These calculated values have been blurred a little, so none is exact.

Density functional theory with approximate DFT (r2SCAN) puts the minimum segregation energy for Br in Ni at 500 K at about -1.4 eV.
If you need the minimum segregation energy for H in Co at 550 K, approximate DFT (r2SCAN) gives about 0.0 eV.
Using approximate DFT (r2SCAN), we find that the minimum segregation energy for carbon in nickel at 650 K is -0.64 eV.
Checked the approximate DFT (r2SCAN) minimum segregation energy for lanthanum in palladium at 800 K and got about -1.1 eV.
This section concerns N in Mo at 750 K, whose minimum segregation energy in approximate DFT (r2SCAN) is about -2.65 eV.
Within approximate DFT (r2SCAN), the minimum segregation energy for antimony in copper at 600 K comes to about -0.97 eV.
